Estimated by a model fitted to DFT

- monoclinic HfO2 (space group P21/c), N on O's site next to Si on O's site: ML-estimated HSE06 binding energy (energy cost of separating the pair) for (N_O-Si_O)′ formed from N_O′ + Si_O^× 1.04 eV